Rough figures, taken from calculations and perturbed at random.

Within approximate HSE06, the ΔEm for migration in the (0 0 1) plane for Fe diffusing interstitially in hexagonal BN (P63/mmc, +1 charge state, unpaired electrons: 3) comes to 0.9 eV.
The approximate HSE06 result for the metastable (+5/+4) CTL below the CBM of a complex of O-site N and a vacant O site (N(O)–Va(O)) in ordered Hf0.5Zr0.5O2 (Pc, an ordered alloy) (remark: N_O–v_O(+5) may not be converged; a level of N_O–v_O may be missing) is 3.5 eV.
This section concerns Sc migration by the vacancy mechanism in AlN (P63mc, wurtzite, on Al's site, paired with a vacancy of Al, charge -3), whose ΔEm for migration in the (0 0 1) plane in approximate HSE06 is 2.6 eV.
Entry for interstitial Cu at the In0.5Al0.5P/In0.5Ga0.5P(001) interface (1.55×10¹⁴ per cm²): approximate r2SCAN interfacial segregation energy relative to bulk In0.5Ga0.5P = -0.11 eV.
Approximate r2SCAN+rVV10 with HSE06 band edges puts the VBO (Ca3WO6 − GeTe) for P21/c Ca3WO6(001) on Fm-3m GeTe(110) at about -4.19 eV.
Note on a complex of Sn-site Sb and a vacant Sn site (Sb(Sn)–Va(Sn)) in rutile SnO2 (P42/mnm) (remark: Sb_Sn–v_Sn can rearrange into a lower defect): metastable (-1/-2) CTL above the VBM with approximate HSE06 is 1.89 eV.
Applied to the Ti3Ga/GaN(0001) metal-semiconductor junction (remark: this method failed its lab check), approximate r2SCAN with HSE06 band edges gives the n-type barrier height as about 1.2 eV.
The value we adopt for the approximate r2SCAN (VASP, unrelaxed) energy change on segregation from the bulk of interstitial Se in the amorphous film of an a-Ti0.50(Si,Ge)0.50/Si0.5Ge0.5 contact (site 3, 3 Ti, 1 Ge and 3 Si neighbors, sample 10) is 6.03 eV.
Approximate r2SCAN+rVV10 with HSE06 band edges VBO (Mo0.5W0.5Se2 − WS2) for a WS2/W0.5Mo0.5Se2 van der Waals heterostructure (remark: this method failed a lab check: barrier for holes): about 0.31 eV.
